# Neural-network predictions for known or invented materials (not first-principles results)

We ran ML-r2SCAN on YSc$_5$ in R32, No. 155 and found that its formation energy is 0.06 eV/atom.

We ran ML-r2SCAN on Ti$_3$Rh on amorphous ZrO$_2$ (remark: a learned potential made the glass) and found that its unrelaxed work of separation is 4.18 J/m².